At the ML-r2SCAN+rVV10 with HSE06 band edges level, rhombohedral Th$_3$N$_4$(0001) on orthorhombic MgSiN$_2$(010) shows a valence-band edge of Th$_3$N$_4$ above that of MgSiN$_2$ of 1.28 eV. At the ML-r2SCAN+rVV10 with HSE06 band edges level, cubic OsSi(100) on hexagonal BN(0001) shows a valence-band edge of OsSi above that of BN of 2.40 eV. At the ML-r2SCAN+rVV10 with HSE06 band edges level, rhombohedral CaCN$_2$(01-12) on rhombohedral Bi$_2$Te$_3$(0001) shows a valence-band edge of CaCN$_2$ above that of Bi$_2$Te$_3$ of -0.22 eV. According to ML-r2SCAN+rVV10 with HSE06 band edges, Fm-3m CaS(100) on Pna21 ZnGeN2(010) has a valence-band edge of CaS above that of ZnGeN$_2$ of 0.06 eV. According to ML-r2SCAN+rVV10 with HSE06 band edges, monoclinic Bi$_2$Se$_3$O$_{10}$(11-1) on tetragonal ZnP$_2$(001) has a valence-band edge of Bi$_2$Se$_3$O$_{10}$ above that of ZnP$_2$ of -2.60 eV. At the ML-r2SCAN+rVV10 with HSE06 band edges level, rock-salt KF(100) on GaSe(0001) (P6$_3$/mmc) shows a valence-band edge of KF above that of GaSe of -2.51 eV. According to ML-r2SCAN+rVV10 with HSE06 band edges, tetragonal Cu2ZnGeS4(001) on top of trigonal ZrSe2(0001) has a valence-band edge of Cu$_2$ZnGeS$_4$ above that of ZrSe$_2$ of 0.14 eV. According to ML-r2SCAN+rVV10 with HSE06 band edges, trirutile MgTa$_2$O$_6$(101) on cubic Lu$_2$O$_3$(100) has a valence-band edge of MgTa$_2$O$_6$ above that of Lu$_2$O$_3$ of -0.27 eV. At the ML-r2SCAN+rVV10 with HSE06 band edges level, orthorhombic LaAsTe(101) on zircon-type NbBO$_4$(110) shows a valence-band edge of LaAsTe above that of NbBO$_4$ of 3.91 eV. According to ML-r2SCAN+rVV10 with HSE06 band edges, I-42d ZnSiAs2(101) on Cmc21 HfGeTe4(010) has a valence-band edge of ZnSiAs$_2$ above that of HfGeTe$_4$ of -0.32 eV. According to ML-r2SCAN+rVV10 with HSE06 band edges, tetragonal HgI$_2$(001) on monoclinic Ta$_2$O$_5$(111) has a valence-band edge of HgI$_2$ above that of Ta$_2$O$_5$ of 1.48 eV. According to ML-r2SCAN+rVV10 with HSE06 band edges, Cmcm Sr2Ta2O7(010) on Fd-3m ZnCr2O4(110) has a valence-band edge of Sr$_2$Ta$_2$O$_7$ above that of ZnCr$_2$O$_4$ of -1.71 eV. At the ML-r2SCAN+rVV10 with HSE06 band edges level, L-Mg$_2$NF(001) on cubic CsH(100) shows a valence-band edge of Mg$_2$NF above that of CsH of 0.69 eV. According to ML-r2SCAN+rVV10 with HSE06 band edges, tetragonal Ba$_2$ZrO$_4$(110) on γ-AgI(111)B has a valence-band edge of Ba$_2$ZrO$_4$ above that of AgI of -0.71 eV. According to ML-r2SCAN+rVV10 with HSE06 band edges, tetragonal Zr$_3$GeO$_8$(001) on tetragonal GeO$_2$(100) has a valence-band edge of Zr$_3$GeO$_8$ above that of GeO$_2$ of -0.20 eV. According to ML-r2SCAN+rVV10 with HSE06 band edges, olivine-type Ca$_2$GeO$_4$(101) on cubic InP(111)B has a valence-band edge of Ca$_2$GeO$_4$ above that of InP of -2.62 eV. According to ML-r2SCAN+rVV10 with HSE06 band edges, α-SeO$_2$(100) on orthorhombic Ta$_3$N$_5$(001) has a valence-band edge of SeO$_2$ above that of Ta$_3$N$_5$ of -2.97 eV. According to ML-r2SCAN+rVV10 with HSE06 band edges, C2/m Gd3BiO3(20-1) on P-3m1 ZrSe2(0001) (remark: 4f levels left out) has a valence-band edge of Gd$_3$BiO$_3$ above that of ZrSe$_2$ of 0.98 eV. According to ML-r2SCAN+rVV10 with HSE06 band edges, trirutile MgTa$_2$O$_6$(100) on cubic AlP(110), lattice match 2 has a valence-band edge of MgTa$_2$O$_6$ above that of AlP of -2.85 eV. According to ML-r2SCAN+rVV10 with HSE06 band edges, R-3m CuRhO2(01-12) on P21/m ZrS3(001) has a valence-band edge of CuRhO$_2$ above that of ZrS$_3$ of 0.60 eV. According to ML-r2SCAN+rVV10 with HSE06 band edges, rhombohedral MgAl$_2$Se$_4$(0001) on tetragonal CuGaSe$_2$(101), lattice match 2 has a valence-band edge of MgAl$_2$Se$_4$ above that of CuGaSe$_2$ of 0.11 eV. At the ML-r2SCAN+rVV10 with HSE06 band edges level, rhombohedral Bi$_2$Se$_3$(0001) on hexagonal InGaO$_3$(10-12) shows a valence-band edge of Bi$_2$Se$_3$ above that of InGaO$_3$ of 2.52 eV. At the ML-r2SCAN+rVV10 with HSE06 band edges level, F-43m BP(110) on I41/amd Mg2NF(001) shows a valence-band edge of BP above that of Mg$_2$NF of 0.50 eV. At the ML-r2SCAN+rVV10 with HSE06 band edges level, P6222 CrSi2(10-10) on I-42d AgAlTe2(103) shows a valence-band edge of CrSi$_2$ above that of AgAlTe$_2$ of 0.45 eV.